Neural-network predictions for known or invented materials:

vanadium cobalt palladium oxide V₄Co₇Pd₇O₂₁ [Pmna], at T = 300 K by ML-r²SCAN -> isotopically pure lattice thermal conductivity 11.3 W/(m K)
ZnBe₃Se₃S [Pmn2₁], temperature: 300 by ML-r²SCAN -> mean lattice thermal conductivity with one isotope of each element at 300 K by the Boltzmann equation in r2SCAN 25.6 W/(m K)
gadolinium niobium oxide GdNbO₄ [Cmc2₁], at T = 300 K by ML-r²SCAN -> isotopically pure lattice thermal conductivity 2.85 W/(m K)
Na₂MgGeO₄ [I-4] by ML-r²SCAN -> mean lattice thermal conductivity with one isotope of each element at 300 K by the Boltzmann equation in r2SCAN 6.5 W/(m K)
rubidium plutonium oxide RbPuO₃ [Pm-3m], at T = 300 K by ML-r2SCAN+U -> isotopically pure lattice thermal conductivity 7.4 W/(m K)
beryllium cadmium nickel selenide Be₃Cd₅Ni₂Se₁₀ [P2/c] by ML-r²SCAN -> mean lattice thermal conductivity with one isotope of each element at 300 K by the Boltzmann equation in r2SCAN 2.18 W/(m K)
Ag₂SiSe₃ [Cc], at T = 300 K by ML-r²SCAN -> isotopically pure lattice thermal conductivity 0.317 W/(m K)
BiCdSe2Br [C2/m], at 300 K by ML-r2SCAN+rVV10 -> isotopically pure lattice thermal conductivity 0.81 W/(m K)
B₄Ge₃O₁₂ [I-42d], temperature: 300 by ML-r²SCAN -> mean lattice thermal conductivity with one isotope of each element at 300 K by the Boltzmann equation in r2SCAN 10.9 W/(m K)
RbSr₃InCuF₁₄ [Pnc2], at T = 300 K by ML-r²SCAN -> isotopically pure lattice thermal conductivity 0.97 W/(m K)
ScPS3 [P21/m], at 300 K by ML-r2SCAN+rVV10 -> isotopically pure lattice thermal conductivity 6.7 W/(m K)
B₂₄As₃P [R3m] by ML-r2SCAN+rVV10 -> mean lattice thermal conductivity with one isotope of each element at 300 K by the Boltzmann equation in r2SCAN 128 W/(m K)
rubidium vanadium selenide Rb₂VSe₃ [C2/m] by ML-r²SCAN -> mean lattice thermal conductivity with one isotope of each element at 300 K by the Boltzmann equation in r2SCAN 0.53 W/(m K)
thallium yttrium sulfide TlYS₂ [P1], at T = 300 K by ML-r2SCAN+rVV10 -> isotopically pure lattice thermal conductivity 1.07 W/(m K)
neodymium titanium oxide Nd₄Ti₃O₁₂ [P2/m], temperature: 300 by ML-r²SCAN -> mean lattice thermal conductivity with one isotope of each element at 300 K by the Boltzmann equation in r2SCAN 2.88 W/(m K)
Sr₄OCl₆ [P6₃mc] by ML-r²SCAN -> mean lattice thermal conductivity with one isotope of each element at 300 K by the Boltzmann equation in r2SCAN 0.99 W/(m K)
scandium indium hafnium sulfide ScInHfS₅ [C2/c], at T = 300 K by ML-r2SCAN+rVV10 -> isotopically pure lattice thermal conductivity 2.84 W/(m K)
C26H32Cl2N4NiO2 [P-1], temperature: 300 by ML-r2SCAN+rVV10 -> mean lattice thermal conductivity with one isotope of each element at 300 K by the Boltzmann equation in r2SCAN 1.53 W/(m K)
InAs3O6 [P21], at 300 K by ML-r²SCAN -> isotopically pure lattice thermal conductivity 1.30 W/(m K)
radium strontium bismuth oxide RaSr₃Bi₂O [I4mm], at T = 300 K by ML-r2SCAN+rVV10 -> isotopically pure lattice thermal conductivity 2.15 W/(m K)
RbBO₂ [R-3c], at T = 300 K by ML-r²SCAN -> isotopically pure lattice thermal conductivity 0.80 W/(m K)
Mn₄Se₃S [I-42m], temperature: 300 by ML-r2SCAN+rVV10 -> mean lattice thermal conductivity with one isotope of each element at 300 K by the Boltzmann equation in r2SCAN 8.5 W/(m K)
silver manganese indium selenide AgMn₂InSe₄ [I-42m], at T = 300 K by ML-r2SCAN+rVV10 -> isotopically pure lattice thermal conductivity 1.63 W/(m K)
NaAsI₄ [P2/c], temperature: 300 by ML-r2SCAN+rVV10 -> mean lattice thermal conductivity with one isotope of each element at 300 K by the Boltzmann equation in r2SCAN 0.47 W/(m K)